Calculated results with some random noise added

At the approximate HSE06 hybrid DFT level, the La-N pair (La$_{Hf}$–N$_{O}$) in o-HfO$_{2}$ (space group Pca2$_{1}$) shows a (0/2−) CTL below the CBM of 3.77 eV.
According to approximate HSE06 hybrid DFT, an oxygen–silicon divacancy (Va$_{O}$–Va$_{Si}$) in ZrSiO$_{4}$ (space group I4$_{1}$/amd) (remark: v_O–v_Si(+2) can rearrange into a lower defect; the host may rearrange around v_O–v_Si(+2); the host may rearrange around v_O–v_Si(+1); v_O–v_Si can rearrange into a lower defect) has a (2+/+) CTL above the VBM of 1.38 eV.